Crystal, Functional, Remark, Result
"Al₀.₅Ga₀.₅As₀.₈₁₂₅P₀.₁₈₇₅/Hg₀.₀₆₂₅Mg₀.₉₃₇₅S₀.₅₆₂₅Se₀.₄₃₇₅ heterojunction, (001) orientation, at the in-plane lattice constant of GaAs", ML-HSE06 with spin–orbit coupling, this method failed a lab check, conduction band offset of Hg₀.₀₆₂₅Mg₀.₉₃₇₅S₀.₅₆₂₅Se₀.₄₃₇₅ with respect to Al₀.₅Ga₀.₅As₀.₈₁₂₅P₀.₁₈₇₅ -0.3 eV
"In₀.₃₇₅Ga₀.₆₂₅As₀.₈₇₅Sb₀.₁₂₅/Ga₀.₅Al₀.₅As heterojunction, (001) orientation, at the in-plane lattice constant of In₀.₅Ga₀.₅P", ML-HSE06 with spin–orbit coupling, this method failed a lab check, conduction band offset of Al₀.₅Ga₀.₅As with respect to In₀.₃₇₅Ga₀.₆₂₅As₀.₈₇₅Sb₀.₁₂₅ 0.7 eV
"InP/In₀.₁₂₅Ga₀.₈₇₅As₀.₈₁₂₅Sb₀.₁₈₇₅ heterojunction, (001) orientation, at the in-plane lattice constant of InP", ML-HSE06 with spin–orbit coupling, this method failed a lab check, conduction band offset of In₀.₁₂₅Ga₀.₈₇₅As₀.₈₁₂₅Sb₀.₁₈₇₅ with respect to InP -0.1 eV
"GaAs/In₀.₀₆₂₅Ga₀.₉₃₇₅As₀.₃₁₂₅Sb₀.₆₈₇₅ heterojunction, (001) orientation, at the in-plane lattice constant of In₀.₅Al₀.₅As", ML-HSE06 with spin–orbit coupling, this method failed a lab check, conduction band offset of In₀.₀₆₂₅Ga₀.₉₃₇₅As₀.₃₁₂₅Sb₀.₆₈₇₅ with respect to GaAs 0.3 eV
"Mg₀.₈₁₂₅Zn₀.₁₈₇₅S/Al₀.₆₂₅Ga₀.₃₇₅As₀.₈₁₂₅Sb₀.₁₈₇₅ heterojunction, (110) orientation, at the in-plane lattice constant of GaAs", ML-HSE06 with spin–orbit coupling, this method failed a lab check, conduction band offset of Al₀.₆₂₅Ga₀.₃₇₅As₀.₈₁₂₅Sb₀.₁₈₇₅ with respect to Zn₀.₁₈₇₅Mg₀.₈₁₂₅S -0.1 eV
In0.1875Ga0.8125As/In0.25Al0.5625Ga0.1875As0.375Sb0.625 on GaAs(001), ML-HSE06 with spin–orbit coupling, this method failed a lab check, conduction band offset of In₀.₂₅Al₀.₅₆₂₅Ga₀.₁₈₇₅As₀.₃₇₅Sb₀.₆₂₅ with respect to In₀.₁₈₇₅Ga₀.₈₁₂₅As 0.4 eV
"In₀.₀₆₂₅Al₀.₉₃₇₅As₀.₅₆₂₅Sb₀.₄₃₇₅/AlAs heterojunction, (001) orientation, at the in-plane lattice constant of InP", ML-HSE06 with spin–orbit coupling, this method failed a lab check, conduction band offset of AlAs with respect to In₀.₀₆₂₅Al₀.₉₃₇₅As₀.₅₆₂₅Sb₀.₄₃₇₅ -0.3 eV
"GaSb₀.₁₂₅As₀.₈₇₅/In₀.₈₇₅Ga₀.₁₂₅As₀.₅P₀.₅ heterojunction, (110) orientation, at the in-plane lattice constant of In₀.₂₅Ga₀.₇₅As", ML-HSE06 with spin–orbit coupling, this method failed a lab check, conduction band offset of In₀.₈₇₅Ga₀.₁₂₅As₀.₅P₀.₅ with respect to GaAs₀.₈₇₅Sb₀.₁₂₅ -0.1 eV